Learned estimates of DFT results for materials that may not exist (not first-principles results).

Within ML-HSE06 hybrid DFT, SrLiI3 (R-3, no. 148) is found to have a predicted minimum direct energy gap of 5.18 eV. Within ML-r2SCAN+U, Fe2K3As2O10 (P21, no. 4) is found to have a valence-band density-of-states effective mass of 13.9 m0. Within ML-r2SCAN+rVV10, CaAsSbS (R3m, no. 160) is found to have a bulk modulus of 47 GPa. Nb2FeOsSb2 (R3m) was studied in ML-r2SCAN shifted to the HSE06 gap, where its Abbe no. equals 6.9.